Machine-learning estimates, not calculations

* cubic lutetium monosulfide (100) on rhombohedral antimony telluride (0001): estimated r2SCAN+rVV10 (remark: this method failed a lab check: work of separation) work of separation 0.95 J/m²
* film of sodium(110) on B-type pentoxide-type tantalum pentoxide (110): estimated r2SCAN+rVV10 (remark: this method failed a lab check: a work of adhesion's change between two substrates) work of separation 1.26 J/m²
* β-W(100) on trigonal magnesium iodide (0001): estimated r2SCAN+rVV10 (remark: this method failed a lab check: work of separation) work of separation 0.5 J/m²
* rock-salt holmium nitride (100) on trigonal CaCd2Sb2(0001): estimated r2SCAN+rVV10 work of separation 0.72 J/m²
* film of ruthenium(0001) on Mg-terminated aluminium diboride-type magnesium diboride (0001): estimated r2SCAN+rVV10 (remark: this method has passed no lab check, and failed one on pairs that react) work of separation 3.56 J/m²
* hexagonal molybdenum monocarbide (10-10) on MoSi2-type OsAl2(110): estimated r2SCAN+rVV10 (remark: this method failed a lab check: work of separation) work of separation 3.98 J/m²
* hexagonal pentatitanium trisilicide (10-11) on hexagonal terbium(10-10): estimated r2SCAN+rVV10 work of separation 2.82 J/m²
* β-TeO3(0001) on rhombohedral Y6WO12(10-11): estimated r2SCAN+rVV10 work of separation 2.32 J/m²
* D03 LaMg3(111) on monoclinic tantalum diarsenide (10-1): estimated r2SCAN+rVV10 work of separation 2.54 J/m²
* CrB-type nickel monoboride (010) on cubic zinc selenide (110): estimated r2SCAN+rVV10 (remark: this method failed a lab check: work of separation) work of separation 0.78 J/m²
* rutile iridium oxide (100) on orthorhombic Ir2Si(100): estimated r2SCAN+rVV10 work of separation 2.99 J/m²
* cubic LaPt2(100) on hexagonal tungsten mononitride (10-12): estimated r2SCAN+rVV10 work of separation 4.25 J/m²
* rock-salt neodymium antimonide (100) on cubic YIr2(111): estimated r2SCAN+rVV10 work of separation 2.28 J/m²
* cubic ruthenium disulfide (100) on orthorhombic Sr2Sn(001): estimated r2SCAN+rVV10 work of separation 1.17 J/m²
* orthorhombic Ta5B6(010) on hexagonal zirconium(0001): estimated r2SCAN+rVV10 work of separation 5.44 J/m²
* film of lead(001) on antifluorite-type lithium oxide (110): estimated r2SCAN+rVV10 (remark: this method failed a lab check: a work of adhesion's change between two substrates) work of separation 0.46 J/m²
* film of palladium(111) on Fe2P-type palladium silicide (0001): estimated r2SCAN+rVV10 (remark: this method has passed no lab check, and failed one on pairs that react) work of separation 3.34 J/m²
* P4/nmm ZrSiS(001) on Fm-3m VN(100): estimated r2SCAN+rVV10 work of separation 0.87 J/m²
* tetragonal dinickel boride (110) on cubic V3Sb(100): estimated r2SCAN+rVV10 work of separation 4.36 J/m²
* K(110) on TaN(10−10) (tungsten carbide structure): estimated r2SCAN+rVV10 (remark: this method has passed no lab check, and failed one on pairs that react) work of separation 1.19 J/m²
* Fm-3m CaF2(110) on Fm-3m RbH(110): estimated r2SCAN+rVV10 work of separation 0.44 J/m²
* L10 platinum manganese (001) on trigonal nickel ditelluride (0001): estimated r2SCAN+rVV10 work of separation 2.15 J/m²
* Pm-3m Ba3SnO(100) on P42/mnm MoO2(001): estimated r2SCAN+rVV10 work of separation 1.73 J/m²
* delafossite cuprous chromite (1-102) on orthorhombic CsCuO(010): estimated r2SCAN+rVV10 work of separation 0.63 J/m²
* trigonal CaZn2P2(10-11) on orthorhombic PdP2O6(210): estimated r2SCAN+rVV10 work of separation 1.36 J/m²
* bcc molybdenum(100) on hexagonal molybdenum disulfide (0001): estimated r2SCAN+rVV10 (remark: this method failed a lab check: work of separation) work of separation 1.89 J/m²
* tetragonal Sr2Nb5O9(001) on cubic silver hexafluoroantimonate (100): estimated r2SCAN+rVV10 (remark: this method failed a lab check: work of separation) work of separation 2.89 J/m²
* tetragonal Cu2CdSiTe4(001) on cubic cesium auride (110): estimated r2SCAN+rVV10 work of separation 0.58 J/m²
* I4/m Ti4O5(101) on Pm-3m LiTl(100): estimated r2SCAN+rVV10 work of separation 1.88 J/m²
* cubic scandium monoselenide (100) on trigonal erbium oxyselenide (01-11): estimated r2SCAN+rVV10 (remark: this method failed a lab check: work of separation) work of separation 1.22 J/m²
* cubic vanadium dihydride (110) on orthorhombic Pb2OClF(010): estimated r2SCAN+rVV10 (remark: this method failed a lab check: work of separation) work of separation 0.65 J/m²
* fcc gold(111) on tetragonal InGaSb2(100) [zincblende (110)]: estimated r2SCAN+rVV10 (remark: this method failed a lab check: work of separation) work of separation 1.32 J/m²